Formula  Space group  System  Method  Result
MgTaPd2  P4/mmm, #123  -  ML-r2SCAN meta-GGA  Debye velocity 2.78 km s⁻¹
magnesium perchlorate  R-3, #148  -  ML-r²SCAN+rVV10  electron effective mass in the ab plane 0.62 m0
La2Li2Ir3  Cmcm, #63  -  ML-r2SCAN meta-GGA  energy of the lowest-lying plasmon 11.5 eV
BaSrCa2Se4  P2/m  (113) surface, from the bulk band edges  ML-HSE06 hybrid DFT  electron affinity (EA) 2.15 eV
Y3Mg3AuAl2  P-62m, #189  -  ML-r2SCAN meta-GGA  spectral width of the indefinite-permittivity range 0.000 eV
Cr3O4  Cmcm  -  ML-r²SCAN+U  d ln μ/d ln V of the magnetic moment μ 0.26
Ca2WO3F4  Cc, #9  -  ML-r2SCAN meta-GGA  thin-film piezo coefficient e31f (max.) 0.69 C/m2
Sr2CrPO6  Fm-3m  -  ML-r²SCAN+U  predicted volume deformation potential of the band gap a_V -3.19 eV